Surrogate-model predictions (not calculations).

CsAl5Se8 (C2/m) by ML-r²SCAN => maximum polar-mode LO frequency ωLO 411 cm^-1
Ca2Ta6O15(TeO3)2 (C2/m) by ML-r²SCAN => maximum polar-mode LO frequency ωLO 981 cm^-1
MgW2O6 (C2/m) by ML-r2SCAN+U and HSE06 => maximum polar-mode LO frequency ωLO 846 cm^-1
CsGa5Se8 (C2/m) by ML-r²SCAN => maximum polar-mode LO frequency ωLO 298 cm^-1
Au2SiSe3 (Cc) by ML-r²SCAN => maximum polar-mode LO frequency ωLO 464 cm^-1
Cs4ZnP2 (R-3m) by ML-r2SCAN+rVV10 and r2SCAN => maximum polar-mode LO frequency ωLO 425 cm^-1
RbZnF3 (P63/mmc) by ML-r²SCAN => maximum polar-mode LO frequency ωLO 468 cm^-1
Ba2Ca6ZnCrP4O22 (R-3m) by ML-r²SCAN => maximum polar-mode LO frequency ωLO 1111 cm^-1
CdBr2 (P-3m1) by ML-r2SCAN+U+rVV10 and HSE06 => maximum polar-mode LO frequency ωLO 185 cm^-1
S2GeSr (I-42d) by ML-r²SCAN => maximum polar-mode LO frequency ωLO 346 cm^-1
MgCdGe2P4 (I-4) by ML-r²SCAN => maximum polar-mode LO frequency ωLO 409 cm^-1
Sc3GaO6 (R-3) by ML-r²SCAN => maximum polar-mode LO frequency ωLO 729 cm^-1
GeSi2As (P-3m1) by ML-r²SCAN => maximum polar-mode LO frequency ωLO 447 cm^-1
Ca2TlSbO6 (P1) by ML-r²SCAN => maximum polar-mode LO frequency ωLO 684 cm^-1
KRb3SiPt2S8 (P-1) by ML-r2SCAN+rVV10 and r2SCAN => maximum polar-mode LO frequency ωLO 572 cm^-1
Ba2OI2 (Ibam) by ML-r2SCAN and r2SCAN+rVV10 => maximum polar-mode LO frequency ωLO 389 cm^-1
Cd2SiS4 (I-4) by ML-r2SCAN+rVV10 and r2SCAN => maximum polar-mode LO frequency ωLO 544 cm^-1
C4H10Br2LiN2 (C2/c) by ML-r2SCAN+rVV10 and HSE06 => maximum polar-mode LO frequency ωLO 3458 cm^-1
Ge2V2O7 (C2/c) by ML-r2SCAN+U and HSE06 => maximum polar-mode LO frequency ωLO 970 cm^-1
CaZr2Mn2Cd3O12 (P-1) by ML-r2SCAN+U and HSE06 => maximum polar-mode LO frequency ωLO 770 cm^-1
MgZn2Te3 (Cc) by ML-r2SCAN and r2SCAN+rVV10 => maximum polar-mode LO frequency ωLO 280 cm^-1
ZnCrTi(PSe4)3 (R3c) by ML-r2SCAN+U and HSE06 => maximum polar-mode LO frequency ωLO 458 cm^-1
RbBi2Cl7 (P-1) by ML-r2SCAN and r2SCAN+rVV10 => maximum polar-mode LO frequency ωLO 286 cm^-1
Sn3S2Cl2 (I213) by ML-r2SCAN and r2SCAN+rVV10 => maximum polar-mode LO frequency ωLO 305 cm^-1
Ba2SrZr2O7 (I4/mmm) by ML-r²SCAN => maximum polar-mode LO frequency ωLO 734 cm^-1
CsFe(CO3)2 (R-3) by ML-r2SCAN+U and HSE06 => maximum polar-mode LO frequency ωLO 1571 cm^-1
TlLaSe2 (R-3m) by ML-r2SCAN and r2SCAN+rVV10 => maximum polar-mode LO frequency ωLO 187 cm^-1
CaZr2O4 (Pbcm) by ML-r²SCAN => maximum polar-mode LO frequency ωLO 677 cm^-1
FeSb3O6 (P-1) by ML-r2SCAN+U and HSE06 => maximum polar-mode LO frequency ωLO 770 cm^-1
TaV3O8 (Cm) by ML-r2SCAN+U and HSE06 => maximum polar-mode LO frequency ωLO 991 cm^-1
Mn3ZnF6 (P21/c) by ML-r2SCAN and HSE06 => maximum polar-mode LO frequency ωLO 462 cm^-1
K2Zn(CO3)2 (R-3m) by ML-r²SCAN => maximum polar-mode LO frequency ωLO 1559 cm^-1